Surrogate-model predictions (not simulated directly)

ML-r²SCAN+rVV10, averaged at 300 K run on rhombohedral CdGa4Sb4S (space group #160) finished: mean hole mass = 0.288 mₑ
ML-r²SCAN+rVV10 run on TlCaF3 (space group P21/c) finished: hole mass = 4.1 m_e
ML-r2SCAN run on monoclinic Na4ZnMoN4 (space group #4) finished: hole mass = 5.0 m_e
ML-r2SCAN run on LaSeF (space group P4/nmm) finished: hole mass = 0.85 m_e
ML-r²SCAN+U run on triclinic Li4CoVTe2O12 (space group #1) finished: hole mass = 6.1 m_e
ML-r²SCAN+rVV10 run on monoclinic Ba2SnTe4 (space group #14) finished: hole mass = 0.72 m_e
ML-r²SCAN+rVV10 run on orthorhombic Bi3InS6 (space group #36) finished: hole mass = 1.55 m_e
ML-r²SCAN+rVV10 run on Ba4Gd2Cd3Te10 (space group Cmc21) finished: hole mass = 0.69 m_e
ML-r2SCAN run on orthorhombic Li9Ag6S5F5 (space group #63) finished: hole mass = 0.96 m_e
ML-r2SCAN run on AgPoSbF11 (space group P-1) finished: hole mass = 9.2 m_e
ML-r²SCAN+rVV10 run on Si2SeS3 (space group Cccm) finished: hole mass = 1.66 m_e
ML-r2SCAN run on monoclinic GeO(SeO4) (space group #15) finished: hole mass = 4.2 m_e
ML-r²SCAN+rVV10 run on orthorhombic Ba2TeO5 (space group #62) finished: hole mass = 4.4 m_e
ML-r2SCAN run on monoclinic PbHBrF2 (space group #11) finished: hole mass = 1.29 m_e
ML-r2SCAN run on triclinic NaRaGaF6 (space group #2) finished: hole mass = 11.0 m_e
ML-r²SCAN+rVV10 run on monoclinic MgZn(OH)3Br (space group #11) finished: hole mass = 2.86 m_e